Q: What does ML-HSE06 + spin-orbit coupling give for the Hg0.0625Cd0.9375S0.25Se0.75/InP heterojunction on a (001) In0.5625Ga0.4375As substrate (remark: this method failed a lab check)?
A: The valence band discontinuity ΔEv (positive if higher in the first layer) is -0.32 eV.

Q: What does ML-r²SCAN with HSE06's shift give for amorphous Al81Ti19 oxide (remark: a learned potential made the glass; this method failed a lab check)?
A: The estimated Tauc gap is 4.35 eV.

Task: estimate the ML-HSE06 result for B6MoO24Sc2Te3 (space group P-4).
Answer: formation energy per atom -2.01 eV per atom

Task: estimate the ML-r²SCAN+rVV10 result for BBiBr12Y2 (space group P-1).
Answer: electron band mass 3.5 m₀